Estimated by a model fitted to DFT

Q: What does ML-estimated HSE give for Te on Si's site next to Zn on C's site in 3C-SiC (space group F-43m)?
A: The pair binding energy (energy cost of separating the pair) for (Te(Si)–Zn(C))• from Te(Si)•• + Zn(C)′ is 1.83 eV.

Task: estimate the estimated HSE result for F in an interstitial position adjacent to substitutional B in diamond (carbon).
Answer: pair binding energy (energy cost of separating the pair) for (B(C)–F(i))′ from B(C)′ + F(i)′ + h⁺ 0.28 eV

Task: estimate the ML-HSE result for Zn at the Al position adjacent to Mn at the Al position in wurtzite aluminium nitride (space group No. 186).
Answer: pair binding energy (energy cost of separating the pair) for Fermi energy at the valence band edge 0.08 eV

Q: What does ML-estimated HSE give for a native Si interstitial adjacent to Fe in an interstitial position in c-elemental silicon?
A: The pair binding energy (energy cost of separating the pair) for neutral defects is 1.55 eV.

Q: What does ML-predicted HSE give for Te at the O position adjacent to F at the O position in baddeleyite-type hafnium(IV) oxide?
A: The pair binding energy (energy cost of separating the pair) for (F(O)–Te(O))••••• from F(O)• + Te(O)•••• is -0.42 eV.

Task: estimate the ML-predicted HSE result for La at the In position adjacent to Al at the In position in cubic diindium trioxide.
Answer: pair binding energy (energy cost of separating the pair) for (Al(In)–La(In))× from Al(In)× + La(In)× 0.16 eV

Task: estimate the surrogate HSE result for Cu on Ga's site next to interstitial Cr in beta-Ga2O3 (space group C2/m).
Answer: pair binding energy (energy cost of separating the pair) for neutral defects 4.57 eV